ML-r2SCAN meta-GGA gives LaHf/amorphous ZrO$_{2}$ (remark: a learned potential made the glass) an ideal work of separation with unrelaxed surfaces of 3.65 J m-2. ML-r2SCAN meta-GGA gives Ga$_{3}$La/amorphous Al$_{2}$O$_{3}$, interfacial oxygen 4.5 nm⁻² (remark: a learned potential made the glass) an ideal work of separation with unrelaxed surfaces of 2.37 J m-2. ML-r2SCAN meta-GGA predicts that crystalline HfNbC$_{2}$/amorphous ZrO$_{2}$ (remark: a learned potential made the glass) has an ideal work of separation with unrelaxed surfaces of 2.04 J m-2. ML-r2SCAN meta-GGA predicts that LuCr on amorphous ZrO2 (remark: a learned potential made the glass) has an ideal work of separation with unrelaxed surfaces of 4.21 J m-2. ML-r2SCAN meta-GGA gives crystalline OsRu/amorphous Al$_{2}$O$_{3}$ (remark: a learned potential made the glass) an ideal work of separation with unrelaxed surfaces of 1.39 J m-2. ML-r2SCAN meta-GGA gives TcSc/amorphous SiO$_{2}$ (remark: a learned potential made the glass) an ideal work of separation with unrelaxed surfaces of 2.93 J m-2. ML-r2SCAN meta-GGA gives crystalline Nb3ZrN4 on amorphous ZrO2 with 2 O/nm² between them (remark: a learned potential made the glass) an ideal work of separation with unrelaxed surfaces of 4.15 J m-2. ML-r2SCAN meta-GGA predicts that largely disordered MoY/amorphous HfO$_{2}$ (remark: a learned potential made the glass) has an ideal work of separation with unrelaxed surfaces of 4.00 J m-2. ML-r2SCAN meta-GGA gives Ni3Zr on amorphous ZrO2 with 4.5 O/nm² between them (remark: a learned potential made the glass) an ideal work of separation with unrelaxed surfaces of 3.76 J m-2. ML-r2SCAN meta-GGA gives crystalline W$_{3}$TiN$_{4}$/amorphous ZrO$_{2}$, interfacial oxygen 2 nm⁻² (remark: a learned potential made the glass) an ideal work of separation with unrelaxed surfaces of 3.72 J m-2. ML-r2SCAN meta-GGA gives V3Nb on amorphous ZrO2 (remark: a learned potential made the glass) an ideal work of separation with unrelaxed surfaces of 3.83 J m-2. ML-r2SCAN meta-GGA gives AuZr/amorphous HfSiO$_{4}$ (remark: a learned potential made the glass) an ideal work of separation with unrelaxed surfaces of 1.86 J m-2.